Estimated by a model fitted to DFT

According to ML-HSE06, a Sc–Ag defect pair (ScHf–AgHf) in orthorhombic HfO₂ (Pca2₁) (remark: shallow levels aren't counted) has a transition level ε(+1/0) measured down from the CBM of 5.49 eV.
According to surrogate HSE06, Na on Zn's site next to Re on Zn's site in InGaZnO4 (P2/m) (an ordered alloy) (remark: shallow levels aren't counted) has a transition level ε(+2/+1) measured down from the CBM of 0.98 eV.
At the estimated HSE06 level, a Ca–Al defect pair (CaZr–AlHf) in monoclinic HfZrO₄ (Pc) (alloy in an ordered configuration) (remark: shallow levels aren't counted) shows a transition level ε(0/−1) measured down from the CBM of 4.48 eV.
According to estimated HSE06, F on O's site next to interstitial O in α-Al2O3 (R-3c) (remark: shallow levels aren't counted) has a transition level ε(+2/+1) measured down from the CBM of 7.37 eV.
According to estimated HSE06, a vacancy–S defect pair (VAs–SAs) in cubic BAs (remark: shallow levels aren't counted) has a transition level ε(+1/0) measured down from the CBM of 1.35 eV.
At the ML-estimated HSE06 level, a S–K defect pair (SO–KSn) in alpha-SnO (P4/nmm) (remark: shallow levels aren't counted) shows a transition level ε(+1/0) measured down from the CBM of 0.28 eV.
According to ML-HSE06, a Sr–Mo defect pair (SrSi–MoSi) in zircon-type ZrSiO₄ (remark: shallow levels aren't counted) has a transition level ε(+2/+1) measured down from the CBM of 5.01 eV.
According to ML-estimated HSE06, a Ni–P defect pair (Niᵢ–P_Ga) in zinc-blende GaAs (F4̄3m) (remark: shallow levels aren't counted) has a transition level ε(+2/0) measured down from the CBM of 0.67 eV.
At the estimated HSE06 level, a Te–N defect pair (TeSi–NC) in 4H-SiC (remark: shallow levels aren't counted) shows a transition level ε(+2/+1) measured down from the CBM of 2.03 eV.
According to ML-estimated HSE06, a pair made of a hafnium atom occupying a boron lattice site and a copper atom occupying a boron lattice site in h-boron nitride (remark: shallow levels aren't counted) has a transition level ε(+1/0) measured down from the CBM of 4.48 eV.
At the ML-predicted HSE06 level, Bi on Si's site next to interstitial Fe in diamond cubic Si (Fd-3m) (remark: shallow levels aren't counted) shows a transition level ε(+1/0) measured down from the CBM of 0.09 eV.
According to ML-estimated HSE06, a H–Se defect pair (Hᵢ–Se_N) in wurtzite GaN (P6₃mc) (remark: shallow levels aren't counted) has a transition level ε(+2/0) measured down from the CBM of 1.05 eV.